A fitted model's guesses for real and hypothetical materials (not first-principles results)

| Compound | Space group | System | Functional | Result |
|---|---|---|---|---|
| orthorhombic Sm3LaO6 | Cmc21, no. 36 | - | ML-hybrid DFT (HSE06) | static dielectric constant κ 17.4 |
| monoclinic CdIn2P2 | P21/m, no. 11 | V(Cd) migration, ion charge: 2, path: the easiest | ML-r²SCAN+rVV10 on a learned potential's paths | migration barrier 0.90 eV |